# Approximate values from a learned model for materials that may not exist (not simulated directly)

We ran ML-r2SCAN shifted to the HSE06 gap on Li<sub>3</sub>Sc<sub>3</sub>HfSe<sub>8</sub> in R-3m and found that its n<sub>o</sub>(589 nm) is 3.16.
When Cs<sub>4</sub>PtS in P4/mmm is calculated with ML-r2SCAN shifted to the HSE06 gap with spin–orbit coupling, the n<sub>o</sub>(589 nm) is 2.31.
We ran ML-r2SCAN+rVV10 shifted to the HSE06 gap on Cs<sub>4</sub>PtSn<sub>2</sub> in R-3m and found that its n<sub>o</sub>(589 nm) is 3.07.
We ran ML-r2SCAN shifted to the HSE06 gap on Tm<sub>2</sub>Mn<sub>2</sub>O<sub>3</sub>Se<sub>2</sub> in I4/mmm and found that its n<sub>o</sub>(589 nm) is 2.55.
We ran ML-r2SCAN shifted to the HSE06 gap on NiTiTeO6 in R3 and found that its n<sub>o</sub>(589 nm) is 2.21.
We ran ML-r2SCAN shifted to the HSE06 gap with spin–orbit coupling on Na<sub>2</sub>RbNp<sub>3</sub>O<sub>12</sub> in R-3m and found that its n<sub>o</sub>(589 nm) is 2.26.
We ran ML-r2SCAN shifted to the HSE06 gap on Li3GdAs2 in P-3m1 and found that its n<sub>o</sub>(589 nm) is 4.02.
When BaAl<sub>9</sub>VCr<sub>3</sub>MoO<sub>24</sub> in P-31c is calculated with ML-r2SCAN shifted to the HSE06 gap, the n<sub>o</sub>(589 nm) is 2.00.
We ran ML-r2SCAN shifted to the HSE06 gap on TlRuF6 in R-3m and found that its n<sub>o</sub>(589 nm) is 1.87.
When CsRbTl<sub>2</sub>Te<sub>2</sub> in P-3m1 is calculated with ML-r2SCAN+rVV10 shifted to the HSE06 gap, the n<sub>o</sub>(589 nm) is 3.59.
When ScBiO<sub>3</sub> in R-3 is calculated with ML-r2SCAN+U shifted to the HSE06 gap, the n<sub>o</sub>(589 nm) is 2.31.
When Tl<sub>2</sub>In<sub>2</sub>TeO<sub>5</sub> in I4 is calculated with ML-r2SCAN+rVV10 shifted to the HSE06 gap, the n<sub>o</sub>(589 nm) is 2.63.
We ran ML-r2SCAN+rVV10 shifted to the HSE06 gap on Cs14BaCu2Br6O8 in I4/mmm and found that its n<sub>o</sub>(589 nm) is 1.79.
We ran ML-r2SCAN+U shifted to the HSE06 gap on TmTi<sub>2</sub>O<sub>6</sub> in P4<sub>2</sub>nm and found that its n<sub>o</sub>(589 nm) is 2.45.
When Ca<sub>5</sub>Cu<sub>2</sub>N<sub>4</sub> in P4/ncc is calculated with ML-r2SCAN shifted to the HSE06 gap, the n<sub>o</sub>(589 nm) is 2.78.
We ran ML-r2SCAN shifted to the HSE06 gap on SrNa2P4O12 in P4/nbm and found that its n<sub>o</sub>(589 nm) is 1.57.
When MgSn<sub>4</sub>Se<sub>5</sub> in I4/mmm is calculated with ML-r2SCAN+rVV10 shifted to the HSE06 gap, the n<sub>o</sub>(589 nm) is 4.46.
When SiSeO in P-3m1 is calculated with ML-r2SCAN+rVV10 shifted to the HSE06 gap, the n<sub>o</sub>(589 nm) is 2.15.
When Ba<sub>3</sub>Ra<sub>2</sub>Yb<sub>8</sub>Zn<sub>4</sub>O<sub>21</sub> in I4/m is calculated with ML-r2SCAN shifted to the HSE06 gap, the n<sub>o</sub>(589 nm) is 1.93.
When Cs<sub>3</sub>Ge(NO<sub>3</sub>)F<sub>6</sub> in P6<sub>3</sub>/mmc is calculated with ML-r2SCAN shifted to the HSE06 gap, the n<sub>o</sub>(589 nm) is 1.55.
When AcMg2H7 in P41212 is calculated with ML-r2SCAN shifted to the HSE06 gap, the n<sub>o</sub>(589 nm) is 2.30.
When AsV<sub>3</sub>O<sub>10</sub> in P-4m2 is calculated with ML-r2SCAN+rVV10 shifted to the HSE06 gap, the n<sub>o</sub>(589 nm) is 2.42.
We ran ML-r2SCAN+rVV10 shifted to the HSE06 gap on NaCd<sub>2</sub>InS<sub>4</sub> in R32 and found that its n<sub>o</sub>(589 nm) is 2.38.
We ran ML-r2SCAN shifted to the HSE06 gap on Rb<sub>2</sub>SiTe<sub>3</sub>O<sub>12</sub> in R-3m and found that its n<sub>o</sub>(589 nm) is 1.85.
We ran ML-r2SCAN+U shifted to the HSE06 gap on AcCr(PO<sub>4</sub>)<sub>2</sub> in P-3 and found that its n<sub>o</sub>(589 nm) is 1.78.
We ran ML-r2SCAN shifted to the HSE06 gap with spin–orbit coupling on In<sub>4</sub>C<sub>4</sub>PH<sub>12</sub>F<sub>13</sub> in R3m and found that its n<sub>o</sub>(589 nm) is 1.80.
We ran ML-r2SCAN+rVV10 shifted to the HSE06 gap on LaHBr<sub>2</sub> in R3m and found that its n<sub>o</sub>(589 nm) is 2.10.
When K<sub>2</sub>ZrI<sub>6</sub> in R-3 is calculated with ML-r2SCAN+rVV10 shifted to the HSE06 gap, the n<sub>o</sub>(589 nm) is 2.35.
When MnTiS<sub>3</sub> in R-3 is calculated with ML-r2SCAN+U shifted to the HSE06 gap, the n<sub>o</sub>(589 nm) is 4.29.
When LaLiO<sub>3</sub> in R-3c is calculated with ML-r2SCAN shifted to the HSE06 gap, the n<sub>o</sub>(589 nm) is 2.00.
When S(PO<sub>4</sub>)<sub>2</sub> in P-3m1 is calculated with ML-r2SCAN+rVV10 shifted to the HSE06 gap, the n<sub>o</sub>(589 nm) is 1.69.
When Tb<sub>2</sub>InBrO<sub>4</sub> in P6<sub>3</sub> is calculated with ML-r2SCAN shifted to the HSE06 gap, the n<sub>o</sub>(589 nm) is 2.03.